Machine-learning estimates, not calculations

zinc-blende GaP, Y at a site normally held by Ga next to the Cl-on-P substitution | ML-HSE06 | binding energy for E_F pinned at the conduction band's bottom 0.51 eV
rhombohedral LaAlO3, extra Al atom between lattice sites next to the Ti-on-Al substitution | ML-HSE06 (remark: shallow levels aren't counted) | +4/+3 level relative to the VBM 3.29 eV